Estimates, from a fitted model

Columns: ML-estimated band gap [eV]; ML-estimated volume per atom [Å³]; ML-estimated static dielectric constant; ML-estimated shear modulus G [GPa]; ML-estimated Debye temperature [K]
Rb₂Cd₃FeGe₂S₉ is 2.45 25.6 9 15 220
Sr₀.₉₈La₀.₀₂SnO₃ is 4.39 13.16 18 90 503
Ti₂SiSbPt₂ is 0.85 17.78 24 65 319
WSe1.94S0.06 is 1.61 20.2 12 37 232
Ge₂Se₃ is 1.91 26.2 11 12 171
Sm₂SnTeO₄ is 1.97 17.00 19 45 309
K₂ZrTeO₆ is 3.66 13.11 20 100 595
K₀.₀₄Na₀.₉₆SmP₂S₆ (P2₁/c) is 2.64 22.1 11 17 248
Hf₂SN₂ is 3.14 14.17 20 90 407
EuAgPSe₄ is 2.01 26.0 12 14 174
NaLaSnSe₄ (P2₁2₁2₁) is 1.96 28.5 13 14 180
In₂O₈Sm is 3.39 12.91 13 49 371
Cd₀.₅Mg₀.₅Se is 2.80 27.0 8.0 16 211
Tl3Nb2AsS11 is 1.74 24.7 15 12 185
Si₀.₀₁Ge₀.₉₉O₂ is 4.81 11.61 9 60 502
Ta₀.₄Nb₁.₆O₅ (Pbam) is 3.49 14.95 43 58 423
Cu10Hg2Sb4S6.5O6.5 is 1.37 16.63 21 22 223
Cs₀.₀₂Li₁.₉₈O₆TeW (P2₁/c) is 3.99 12.44 15 31 326
Rb₁.₉Li₀.₁CuCl₄ is 1.94 28.4 5.7 7.0 163
B₂Mn(SeO)₂ is 3.13 16.45 7.7 26 308
SrAg₂SiSe₄ is 1.60 24.7 12 16 183
ScCu₀.₉₅Mn₀.₀₅Ca₀.₀₁O₂ is 3.81 12.75 12 49 456
MgY₂S₄ is 3.31 24.2 11 24 311
SnSb0.68Bi1.32Te4 is 0.22 32.4 320 19 158